VNi2Zn (Fm-3m, no. 225) / ML-r2SCAN meta-GGA / V/N 11.7 Å^3/atom
Na2IrCuH6 (P-3m1, no. 164) / ML-r2SCAN meta-GGA / phonon contribution to the Helmholtz free energy (T = 200 K) 121.7 meV/atom
Zn4HfTiO8 (C2/m) / ML-r2SCAN with spin–orbit coupling / VB spin splitting 0.00 meV
ScVIr2Sb2 (Pmn2_1, no. 31) / ML-r2SCAN shifted to the HSE06 gap / n_∞ 4.08
BaCaYSbO6 (P222, no. 16) / ML-r2SCAN shifted to the HSE06 gap / refractive index at 589 nm for light polarized along c 1.93
CrTiAuGa (F-43m) / ML-r2SCAN meta-GGA / reflectance dip wavelength 528 nm
Au (111) in contact with NbC (001) / ML-r2SCAN+rVV10 (remark: this method failed a lab check) / work of adhesion (capped at twice the metal surface energy) 1.81 J/m^2
Mg2Al14Cu4IrRuRh2 (Pm) / ML-r2SCAN meta-GGA / bulk modulus B 121 GPa